Calculated results with some random noise added

monoclinic zirconium dioxide (space group No. 14), (Ca_Zr + Sc_Zr) complex; approximate HSE (remark: the host may rearrange around Ca_Zr–Sc_Zr(-1); the host may rearrange around Ca_Zr(0)); pair binding energy ((Ca_Zr–Sc_Zr) (q = -1) from Ca_Zr (q = 0) + Sc_Zr (q = -1), isolated defects minus complex): 0.63 eV
α-gallium nitride, (S_N + Si_Ga) complex; approximate HSE; pair binding energy ((S_N–Si_Ga) (q = +2) from S_N (q = +1) + Si_Ga (q = +1), isolated defects minus complex): -0.7 eV
ordered Hf₀.₅Zr₀.₅O₂ (space group No. 7), (Y_Zr + Hᵢ) complex, ordered alloy; approximate HSE (remark: the host may rearrange around Y_Zr(+1)); pair binding energy (Fermi level at the host's own trapped hole's level, isolated defects minus complex): 0.2 eV
monoclinic hafnia (space group No. 14), (In_Hf + Hᵢ) complex; approximate HSE (remark: the host may rearrange around In_Hf(+1)); pair binding energy (Fermi level at the host's own trapped hole's level, isolated defects minus complex): -0.06 eV
monoclinic gallium(III) oxide, (In_Ga + V_O) complex; approximate HSE; pair binding energy (Fermi energy at mid-gap, isolated defects minus complex): -0.31 eV
4H-SiC (space group P63mc), Ge on Si's site next to a vacancy of Si; approximate HSE (remark: Ge_Si–v_Si(0) can rearrange into a lower defect; Ge_Si–v_Si can rearrange into a lower defect; v_Si can rearrange into a lower defect); pair binding energy (neutral pair from neutral constituents, isolated defects minus complex): -0.06 eV
wurtzite zinc oxide, (Mg_Zn + V_Zn) complex; approximate HSE; pair binding energy ((Mg_Zn–V_Zn) (q = -2) from Mg_Zn (q = 0) + V_Zn (q = -2), isolated defects minus complex): 0.22 eV
diamond cubic silicon, (Cᵢ + Oᵢ) complex; approximate HSE; pair binding energy ((Cᵢ–Oᵢ) (q = 0) from Cᵢ (q = 0) + Oᵢ (q = 0), isolated defects minus complex): 2.11 eV